Machine-learning estimates, not calculations

ML-predicted HSE06 gives P on N's site next to interstitial O in β-Si3N4 in P63/m a binding energy in the neutral charge state of 2.16 eV.